Surrogate-model predictions for known or invented materials (not simulated directly):

ML-r2SCAN meta-GGA run on Ca5Al2Ga (space group I4/mcm) finished: predicted band gap = 0.00 eV
ML-r2SCAN+rVV10 with HSE06 band edges run on lead(111)/Sr-terminated strontium hafnate (101) (orthorhombic perovskite structure) finished: electron barrier = 2.82 eV
ML-r2SCAN meta-GGA run on amorphous Te0.56P0.25Al0.19O2.03 (remark: a learned potential made the glass) finished: static dielectric constant = 13.1
ML-RPBE run on YGe2(111) surface (space group Cmmm) finished: adsorption energy of H by RPBE = 0.12 eV
ML-r2SCAN, with HSE06's ε∞ run on Gd7InW4O24 (space group P-4) finished: static dielectric constant = 22.9
ML-r2SCAN meta-GGA run on niobium metal (space group Im-3m), dilute Rh dopant finished: heat of solution from its element = -1.41 eV
ML-r2SCAN+rVV10 run on rhodium(001)/tantalum carbide (110) (rock salt structure) (remark: this method failed a lab check) finished: work of separation = 5.26 J/m²
an ML model of the study of a defect (r2SCAN, against HSE06's band edges) run on Y4In4O10PF (space group Pm), interstitial H atom (H_i) (remark: further charges may be stable) finished: defect's formation energy in mid-gap, under the growth that favours it = 0.69 eV
ML-r2SCAN+U run on BaMn2(PO4)2 (space group C2) finished: predicted band gap = 3.91 eV
ML-r2SCAN with HSE06's shift run on amorphous zirconium lanthanum oxynitride (La/(Zr+La) = 0.26, N/(N+O) = 0.22) (remark: a learned potential made the glass; this method failed a lab check) finished: predicted Tauc gap = 3.56 eV
ML-BEEF-vdW, on RPBE's structures run on Th2Au2Hg(310) surface (space group P4/mbm) finished: adsorption energy of H by BEEF-vdW = -0.58 eV
ML-HSE06 hybrid DFT run on Zn2SiS4 (space group Pnma), S vacancy (V_S) (remark: further charges may be stable) finished: transition level above valence band (+1/0) = 1.34 eV
ML-HSE06 hybrid DFT run on C8H22Cl6N2Sn2 (space group C2/c) finished: predicted band gap = 4.25 eV
ML-r2SCAN meta-GGA run on MnCo3Ga4(001) surface (space group I4/mmm) finished: work function = 3.97 eV
ML-r2SCAN+rVV10 run on RbKHg2Cl6 (space group Amm2) finished: predicted band gap = 2.02 eV
ML-r2SCAN meta-GGA run on La21Mn8C12Sb7 (space group Fm-3m), neutral Mn vacancy (V_Mn), Mn-rich finished: formation energy = 1.96 eV
ML-r2SCAN+D4 run on TiNbTe3 (space group P3m1) finished: predicted band gap = 0.00 eV
ML-DD-RSH-CAM run on GaAlO3 (space group R32), Ba dopant on a Ga site (Ba_Ga) (remark: further charges may be stable) finished: transition level above valence band (0/-1) = 3.01 eV
an ML model of a learned potential run on amorphous Se-Sb (30 at.% Sb, balance Se) finished: density = 5.10 g/cm³
ML-r2SCAN meta-GGA run on YZrRe2Ru2(101) surface (space group Cmc2_1) finished: surface energy = 2.41 J/m²
ML-r2SCAN on a learned potential's paths run on YGe (space group Cmcm), vacancy-mediated Ge self-diffusion, path: the easiest finished: migration barrier = 0.73 eV
ML-r2SCAN meta-GGA run on amorphous Zr0.58Nb0.42O2.21 (remark: a learned potential made the glass) finished: static dielectric constant = 23.6
ML-r2SCAN+rVV10 with HSE06 band edges run on calcium(111)/lead fluoride (111) (fluorite structure) finished: electron barrier = 1.47 eV
ML-r2SCAN+rVV10 run on Bi3AmTe6 (space group R-3), (11-20) surface, from the bulk band edges finished: ionization energy = 4.98 eV
ML-r2SCAN+rVV10 with HSE06 band edges run on hafnium diselenide (0001)/lithium hexafluorozirconate (10-10) heterostructure finished: valence offset (film less substrate) = 4.59 eV
ML-r2SCAN+rVV10 run on Hg2N2Se6 (space group P21/c), at 300 K finished: isotopically pure lattice thermal conductivity = 0.42 W/(m K)
ML-r2SCAN meta-GGA run on Ag8Rh4B (space group Fd-3m) finished: mean linear thermal expansion at 300 K = 14.3 ppm/K
ML-r2SCAN meta-GGA run on Ti2Cu2Sn3O13 (space group Pm-3), Sn_Ti + Ti_Sn antisite pair, charge: 0 finished: energy to exchange two nearby atoms = -0.15 eV
ML-r2SCAN+rVV10 run on Pt8Ag(411) surface (space group I4/mmm) finished: surface energy = 2.12 J/m²
ML-DFT (PBEsol) run on W2Ge3 (space group P4/nmm) finished: shear modulus = 138 GPa
ML-r2SCAN+rVV10 with HSE06 band edges run on monolayer BiOI on ZrC(100) (remark: this method failed a lab check) finished: electron barrier = -0.48 eV
ML-r2SCAN meta-GGA run on Cd4Ir5 (space group I4/mmm) finished: shear modulus = 65 GPa